## Fe81La19 glass
ML-r²SCAN results
remark: a learned potential made the glass
energy of formation from the elements: 0.1 eV atom⁻¹

## PdH–InGaP2(001) interface
ML-r2SCAN with HSE06 band edges results
remark: this method failed a lab check
Schottky barrier height for electrons: 0.9 eV

## crystalline V3MoC4 in contact with amorphous Al2O3, interfacial oxygen 7 nm⁻²
ML-r²SCAN results
remark: a learned potential made the glass; this method failed a lab check
effective metal work function: 4.9 eV

## Sc7S in Cmcm
ML-r²SCAN results
unscreened plasma frequency: 1.7 eV

## CdIn2Cu2Pd2S6 in Cmm2, Cu_Cd + Cd_Cu antisite pair, charge: 0
ML-r²SCAN results
total energy change on exchanging the positions of two nearby atoms: 0.0 eV

## Cmcm LaRh(001) on Pnnm InS(010)
ML-r2SCAN+rVV10 with HSE06 band edges results
remark: this method failed a lab check
Schottky barrier height for electrons: 0.7 eV

## ZnBaSi2O6 in C2/c
ML-r²SCAN results
estimated electronic band gap: 4.7 eV

## CsK2LuV2O8 in P-3m1, (0001) surface plane
ML-r²SCAN results
E_surf: 0.4 J/m^2